Formula & Symmetry & Method & Result \\
\hline
Hf$_{2}$MnZnPd$_{11}$ & Pnma, no. 62 & ML-r2SCAN & plasma frequency 3.3 eV \\
GeIr$_{3}$Te$_{2}$ & P$\bar{3}$m1, no. 164 & ML-r2SCAN & plasma frequency 5.2 eV \\
AsN$_{2}$S$_{2}$ & C2/m, no. 12 & ML-r2SCAN+rVV10 & plasma frequency 2.3 eV \\
Mg$_{3}$Pd$_{2}$In & P4/mmm, no. 123 & ML-r2SCAN & plasma frequency 6.9 eV \\
La$_{2}$Pd$_{4}$InSn$_{3}$ & P$\bar{4}$m2, no. 115 & ML-r2SCAN & plasma frequency 4.4 eV \\
Cu3Ni3GeAs & Cmcm & ML-r2SCAN & plasma frequency 4.5 eV \\
V$_{2}$B & R$\bar{3}$m, no. 166 & ML-r2SCAN & plasma frequency 4.2 eV \\
Ca3Al6RhB2 & R-3m & ML-r2SCAN & plasma frequency 3.5 eV \\
Ca2W4Ge3C3 & C2/c & ML-r2SCAN & plasma frequency 2.5 eV \\
CaCoSiNi$_{2}$ & Cm, no. 8 & ML-r2SCAN, from the Fermi surface & ⟨ħω_p⟩ 3.0 eV \\
La$_{6}$Cu$_{6}$B$_{6}$Ir$_{3}$Rh$_{7}$ & I$\bar{4}$m2, no. 119 & ML-r2SCAN & plasma frequency 2.3 eV \\
Mn$_{4}$V$_{2}$CoN$_{2}$ & Immm, no. 71 & ML-r2SCAN & plasma frequency 2.6 eV \\
AlPd$_{2}$Au$_{6}$ & C2/m, no. 12 & ML-r2SCAN & plasma frequency 6.1 eV \\
Gd$_{4}$Mn$_{7}$Ni$_{13}$C$_{5}$ & I4/mmm, no. 139 & ML-r2SCAN & plasma frequency 1.6 eV \\
Mn$_{5}$Fe$_{2}$S$_{8}$ & I4/mmm, no. 139 & ML-r2SCAN & plasma frequency 1.5 eV \\
La$_{2}$Au$_{3}$Ga$_{4}$In & P$\bar{4}$m2, no. 115 & ML-r2SCAN & plasma frequency 4.6 eV \\
Zn$_{3}$Ga$_{4}$ & R$\bar{3}$, no. 148 & ML-r2SCAN & plasma frequency 8.6 eV \\
CoTaSe$_{5}$ & Cmcm, no. 63 & ML-r2SCAN+rVV10 & plasma frequency 2.9 eV \\
Mg4Ag5Sn & P4/mmm & ML-r2SCAN & plasma frequency 6.6 eV \\
Ba2GaAl & R3m & ML-r2SCAN+rVV10 & plasma frequency 1.8 eV \\
Sr2Ga3Ge5 & P-4m2 & ML-r2SCAN & plasma frequency 5.7 eV \\
Zr$_{2}$CrPd$_{9}$ & P4/mmm, no. 123 & ML-r2SCAN & plasma frequency 3.1 eV \\
La$_{2}$NiIn$_{8}$ & P4/mmm, no. 123 & ML-r2SCAN & plasma frequency 4.5 eV \\
Ba$_{2}$AuZn & Pmmn, no. 59 & ML-r2SCAN & plasma frequency 3.1 eV \\